ML-r²SCAN with HSE06's shift gives amorphous HfZnSrO$_x$ (Hf:Zn:Sr = 63:24:13) (remark: a learned potential made the glass; this method failed a lab check) an estimated Tauc bandgap E$_g$ of 5.1 eV.
ML-r²SCAN+rVV10 gives monolayer GaSe on Ag(100) an unrelaxed work of adhesion of 0.5 J/m2.
ML-r²SCAN+rVV10 predicts that the (1 3 2) face of Cd$_3$TeSe$_2$ (No. 44) has a surface energy per unit area of 0.4 J/m2.
ML-RPBE predicts that the (0 1 0) face of iron vanadium oxide FeV$_2$O$_6$ (No. 60) has an O adsorption energy (RPBE) of 2.2 eV.